Estimates from a network trained on simulations for real and hypothetical materials (not first-principles results)

AmTiO3Cl (space group C2/m)
functional: ML-r²SCAN
high-frequency dielectric constant ε∞ (r2SCAN): 5.14

rhombohedral Sr3BiAlO6 (space group R-3c)
functional: ML-HSE06
ε∞: 4.09

monoclinic CsMg4Al2Te2As2S12 (space group C2/c)
functional: ML-r²SCAN
high-frequency dielectric constant ε∞ (r2SCAN): 5.36

melilite-type Ca2ZnGe2O7
functional: ML-r²SCAN
ε∞: 3.10

Ag2GeSeS2 (space group Cmc21)
functional: ML-HSE06
ε∞: 6.74

monoclinic Ga7BN8 (space group Cm)
functional: ML-HSE06
ε∞: 5.19

monoclinic PtGeSeS2 (space group C2/m)
functional: ML-r²SCAN and r²SCAN+rVV10
ε∞: 7.37

FeS2O6Cl2 (space group C2)
functional: ML-r²SCAN+U+rVV10 and HSE06
ε∞: 2.61

orthorhombic HfSn7O16 (space group Immm)
functional: ML-r²SCAN
ε∞: 4.13

orthorhombic Zn2HfO4 (space group Pnnm)
functional: ML-HSE06
ε∞: 3.91

orthorhombic Li12Ti3In4As2Se15 (space group Pnma)
functional: ML-HSE06
ε∞: 5.33

triclinic PbBiAuS3 (space group P-1)
functional: ML-HSE06
ε∞: 10.2